| Formula | Space group | Functional | Remark | Result |
|---|---|---|---|---|
| TaNbGe₂Te₁₂ | P-3m1 | ML-r²SCAN+D4 | - | shear modulus 16.2 GPa |
| cubic V₃Sb(110) grown on tetragonal TaO₂(100) | - | ML-r²SCAN+rVV10 | this method failed a lab check | interface separation energy 3.43 J m-2 |
| TiN(100)–Sb₂Te₃ monolayer interface | - | ML-r²SCAN+rVV10 | - | energy per unit area to separate the interface into unrelaxed slabs 0.70 J m-2 |
| Tl3MgCdTa3O14 | R-3m | ML-r²SCAN+rVV10 | - | effective hole mass 2.45 m_e |
| Ba2IrNbO6 | P2 | ML-DFT-HSE06 | - | estimated band-gap energy 2.65 eV |
| (10-10)-oriented BaNa₂Nb₂S₁₇ surface | R-3 | ML-r²SCAN+rVV10 | - | ionization potential (IP) 5.23 eV |
| strontium in ruthenium at 650 K | - | ML-DFT-r2SCAN | - | ΔG_seg (bulk → GB) -1.67 eV |
| La4In2O9 | P-3c1 | ML-r²SCANh | - | high-frequency dielectric constant 4.06 |
| Fm-3m Al(100) on Pnma CaSnO3(010) | - | ML-r²SCAN+rVV10 | this method failed a lab check | interface separation energy 2.45 J m-2 |
| BiBe/amorphous Al₂O₃ gate stack | - | ML-DFT-r2SCAN | a learned potential made the glass; this method failed a lab check | effective work function 3.87 eV |
| a-S₄₃Si₂₁Te₃₆ | - | ML-r²SCAN with HSE06's shift | a learned potential made the glass; this method failed a lab check | estimated optical band gap Eg from the Tauc plot 0.96 eV |
| LaCo2Ge | Pmma | ML-DFT-r2SCAN | - | shear modulus 39.2 GPa |
| CuHfSnO₅ | Cmc2₁ | an ML model of an optimally tuned hybrid with spin-orbit coupling | - | estimated band-gap energy 3.85 eV |
| monolayer PtS2 on Ru(11-20) | - | ML-r²SCAN+rVV10 with HSE06 band edges | this method failed a lab check | Schottky barrier Φn 1.82 eV |
| HfH₂/Si(001) stack, with interfacial Be | - | ML-r²SCAN with HSE06 band edges | this method failed a lab check | Schottky barrier Φn 0.28 eV |
| Y₁₈Sc₂Ni₃Se₂Cl₃₂ | I4₁md | ML-r²SCAN+rVV10 | - | effective hole mass 2.15 m_e |